Surrogate-model predictions

According to estimated hybrid DFT (HSE06), a Cl–K defect pair (Cl_{C}–K_{i}) in 4H-SiC has an association energy for neutral pair from neutral constituents (> 0 is attractive) of 1.46 eV.

At the ML-hybrid DFT (HSE06) level, a Te–Fe defect pair (Te_{Si}–Fe_{i}) in Si shows an association energy for Te_{Si}⁺¹ + Fe_{i}⁰ → (Te_{Si}-Fe_{i})⁺¹ (> 0 is attractive) of 0.31 eV.

According to ML-predicted hybrid DFT (HSE06), a Ba–Na defect pair (Ba_{Hf}–Na_{Hf}) in monoclinic HfO2 has an association energy for Ba_{Hf}⁰ + Na_{Hf}⁰ → (Ba_{Hf}-Na_{Hf})⁰ (> 0 is attractive) of 1.99 eV.

According to ML-predicted hybrid DFT (HSE06), a P–Y defect pair (P_{Ge}–Y_{Ge}) in zinc-blende Si0.5Ge0.5 (F-43m) (ordered alloy) has an association energy for Fermi energy at mid-gap (> 0 is attractive) of 0.54 eV.

According to ML-hybrid DFT (HSE06), interstitial Fe next to interstitial O in α-quartz SiO2 (P3221) has an association energy for Fermi energy at the valence band edge (> 0 is attractive) of -0.16 eV.

According to ML-hybrid DFT (HSE06), a Ta–Mn defect pair (Ta_{Si}–Mn_{i}) in beta-Si3N4 has an association energy for neutral pair from neutral constituents (> 0 is attractive) of 1.32 eV.

According to estimated hybrid DFT (HSE06), a Hf–vacancy defect pair (Hf_{Ga}–v_{N}) in GaN has an association energy for Fermi energy at mid-gap (> 0 is attractive) of -0.57 eV.

According to estimated hybrid DFT (HSE06), a Ge–In defect pair (Ge_{Ga}–In_{O}) in InGaZnO4 (P2/m) (ordered alloy) has an association energy for Ge_{Ga}⁺¹ + In_{O}⁰ → (Ge_{Ga}-In_{O})⁺¹ (> 0 is attractive) of 0.56 eV.